Estimates, from a fitted model

Columns: ML-estimated indentation hardness [GPa]; ML-estimated melting point [K]; ML-estimated bulk modulus K [GPa]; ML-estimated thermal conductivity k [W/(m K)]; ML-estimated enthalpy of formation from the elements [eV/atom]
HfCo5Sn2 (P63/mmc, no. 194): 7.6 1552 170 10.8 -0.28
Ti0.9Al0.1N: 22.9 2773 293 33.6 -1.75
Ta0.88I0.12: 4.85 2479 142 9.0 -0.11
GaCo0.05Au4.95: 2.12 909 138 35.6 -0.05
Co2Si3NiO10: 12.0 1614 138 4.46 -2.34
Zn2SnC: 2.84 856 79 20.6 0.16
Ti0.41Nb0.59C: 32.0 3346 279 39.9 -0.87
F6GaNa3: 2.57 1162 47.9 2.99 -3.06
Ni0.9733Te0.0267: 1.56 1669 184 87 -0.02
Pd0.94Sn0.06O2 (P42/mnm): 10.2 1345 198 22.3 -0.48
Ta0.9Hf2.1GaC: 7.4 2446 177 16.7 -0.73
HoHgIn (P-62m, no. 189): 2.44 1301 74 12.7 -0.56
PAsO: 4.19 775 18.4 7.5 -0.86
BaPb3Se4O16: 1.73 993 49.0 0.99 -1.28
Ir0.93Pt0.03Li0.007Cu0.003Te1.98S0.04Bi0.01: 2.40 1455 85 3.57 -0.30
Cr2PdC: 6.4 1658 208 10.1 -0.15
TbGaPd: 4.34 1499 97 13.7 -0.92
AlCr4N3: 6.5 1945 205 11.2 -0.63
Al0.08CrB0.92: 20.0 2172 258 25.9 -0.44
Ti3O2: 10.8 2313 201 6.7 -2.28
HfSn2Pd5: 4.02 1617 150 11.0 -0.78
Cs0.97Na0.03Er2Cu3Se5: 2.29 1434 46.8 0.86 -1.28
Yb2Ni3: 3.15 1263 106 17.0 -0.38
Zr0.8Ni2Sn2.2: 6.6 1426 129 16.7 -0.48
Mn2.92Pt0.08In: 4.23 1344 77 4.81 -0.06
NdCuZnS3: 2.94 1360 67 1.07 -1.40
Hf3Zr7Mo2C12: 23.0 3175 239 14.7 -0.90
AlBP2: 13.7 1988 124 58 -0.56
Er(SO3)F: 3.90 1071 52 2.36 -2.77
TiIn2O5 (Pnma, no. 62): 8.2 1954 178 3.91 -2.41
Gd0.1Y0.9Ni3 (R-3m, no. 166): 6.0 1598 133 12.0 -0.38
V3Ga2: 6.5 1578 149 7.6 -0.26